Approximate values: calculated results with some random noise added.

Q: What is the approximate r2SCAN meta-GGA transition level above valence band (+2/0) for the H_i-Te_As complex in cubic gallium monoarsenide? A: -0.6 eV.
With approximate r2SCAN meta-GGA, the energy relative to the main interface site (in place of As, in the third atomic layer of GaAs) for N_As at the AlAs/GaAs(001) interface (1.56×10¹⁴ atoms/cm²) is 1.2 eV.
The value we adopt for the approximate r2SCAN meta-GGA lowest energy found relative to the nearest pair (charge +4, 4.74 Å apart) of the V_O-V_O complex in rhombohedral lanthanum aluminum oxide (R-3c, rhombohedral) is about 0.04 eV.
If approximate r2SCAN meta-GGA is used for Na migration by the vacancy mechanism in ZnO (P63mc, wurtzite, on Zn's site, paired with a vacancy of Zn, charge -3) (remark: The guest and the vacancy have formal charges of one sign, so they may repel, and be kept together only by the definition), the resulting migration barrier (within the (0 0 1) plane) is about 0.42 eV.
The approximate HSE06 hybrid DFT data give the migration barrier (at least along [1 0 0]) for Cl migration by the vacancy mechanism in WS2 (P63/mmc, bulk 2H, on S's site, paired with a vacancy of S, charge +1) (remark: At the highest saddle the closed shell isn't the lowest electronic state) as 3.62 eV.
If you need the conduction offset (film less substrate) for Fm-3m MnS(100) on Pnma GeSe(001), approximate r²SCAN+rVV10 with HSE06 band edges gives about 1.49 eV.
For a system consisting of F on O's site next to S on O's site in monoclinic HfO2 (P21/c) (remark: a level of F_O–S_O may be missing), the approximate HSE06 hybrid DFT transition level above valence band (+3/+1) is 1.7 eV.
At the approximate HSE06 hybrid DFT level, the binding energy (positive if they attract) (between neutral defects) for the V_O-V_O complex in sapphire (aluminium oxide) is about 0.1 eV.
In this work, the electron barrier from the lower sheet into the upper for MoTeSe on WSe2 at the approximate r²SCAN+rVV10 with HSE06 band edges level is about -0.2 eV.
Applied to the Si_Y-Ca_Y complex in cubic yttrium(III) oxide (Ia-3, cubic), approximate HSE06 hybrid DFT gives the transition level above valence band (0/-2) as about 4.98 eV.
In the case of Al0.5Ga0.5N/Al0.625Ga0.375N on AlN(0001), the electron barrier from the first layer into the second from approximate HSE06 + spin-orbit coupling is 0.4 eV.
With approximate r²SCAN+rVV10 with HSE06 band edges, the hole barrier from the lower sheet into the upper for SnO on BiOCl (remark: this method failed a lab check: barrier for holes) is about -2.49 eV.
We report the approximate HSE06 hybrid DFT metastable transition level below conduction band (+1/0) for the P_Si-O_N complex in beta-trisilicon tetranitride (P63/m, hexagonal) as 4.27 eV.
As for diffusion of the Cr_Cu-V_Cu complex in copper (Cu) (Fm-3m, cubic, fcc), the activation energy of diffusion with approximate r2SCAN meta-GGA comes out at 2.27 eV.
If you need the migration barrier (in all three dimensions) for diffusion of the Te_As-V_As complex in boron monoarsenide (BAs) (F-43m, cubic, zinc-blende, doubly negative) (remark: In r2SCAN the search met a form with two or more host atoms on other elements' sites, 8.0 eV under the path's top; The r2SCAN search in 64 sites also met a path whose top is at only about 7.8 eV; The program warned of excitonic_instability at the lowest form or on the highest hop, so an electronic state may not be the lowest), approximate r2SCAN meta-GGA gives 9.2 eV.
